These calculated values have been blurred a little, so none is exact

approximate HSE06 gives one O atom in place of a host N atom and a vacancy left by a missing N atom on neighbouring sites in β-Si3N4 (P63/m) (remark: the host may rearrange around O_N–v_N(-3); the host may rearrange around O_N–v_N(-4); O_N–v_N(-4) may not be converged) a ε(-3/-4) referenced to the valence band edge of 5.84 eV.